Estimates for ideal, clean interfaces

surrogate r²SCAN+rVV10 run on tetragonal TeO2(100) with a cubic YZn(100) overlayer (remark: this method failed a lab check: work of separation) finished: separation work = 5.3 J m⁻²